Pd(001) on Na2O(110) (antifluorite structure) / ML-r2SCAN+rVV10 (remark: this method failed a lab check) / interfacial work of separation: 1.35 J/m^2
protactinium (Pm-3n, no. 223), dilute limit of Ag doping / ML-DFT (r2SCAN) / E$_{sol}$ relative to the pure solute element: 0.22 eV
Fr$_{2}$NaAsF$_{6}$ (Fm-3m, no. 225), (110) surface / ML-DFT (r2SCAN) / surface energy σ: 0.24 J/m^2
zinc germanium nitride (Pna2$_{1}$, no. 33), zinc-site lithium (Li$_\text{Zn}$) / ML-DD-RSH-CAM (remark: further charges may be stable) / acceptor ionization energy (0/-1): 0.83 eV
glassy Al$_{0.39}$Zr$_{0.32}$Hf$_{0.29}$O$_{1.29}$N$_{0.34}$ / ML-DFT (r2SCAN) (remark: a learned potential made the glass) / total dielectric constant (electronic + ionic): 18.4
RbY$_{3}$HfZrO$_{9}$ (P2$_{1}$/m, no. 11), (100) surface / an ML model of the study of adsorption in HSE06 (starting from r2SCAN's structures) / E$_{ads}$(F) from HSE06: 1.20 eV
Hf$_{3}$Ta$_{2}$Cu$_{6}$Ge$_{3}$Mo$_{9}$ (Cm, no. 8), (111) surface / an ML model of the study of adsorption in HSE06+D4 (starting from r2SCAN's structures) / ΔE$_{ads}$ of S (HSE06-D4): -3.35 eV
Be in Cu at 850 K / ML-DFT (r2SCAN) / free energy change per solute atom on segregation from the bulk to grain boundaries: -0.40 eV